Estimates, from a fitted model

# ML-estimated high-frequency dielectric constant; ML-estimated Debye temperature θ_D [K]
LiNbIrO5 (Pnma): 6.4 386
potassium trifluoroberyllate: 1.78 346
GdO₉Pr₃Te: 4.14 413
Al₀.₂In₁.₈O₃: 3.91 439
CoF₃Hg: 2.97 268
S₄Y₂Zn (I4/mmm): 5.3 312
MnTl2S4: 7.7 157
selenium(IV) fluoride: 2.45 184
Ni0.4Co0.6F2: 2.27 440
Fe₄P₁₂S: 18.2 685
Ag₂ErO₄Sc: 4.83 307
CuZrO3: 4.43 446
As₂S₆Sr: 5.5 234
Bi₂CdGe₂S₅Se: 9.7 203
H₄Zr: 7.3 572
ordered AlSb₀.₅As₀.₅: 9.2 335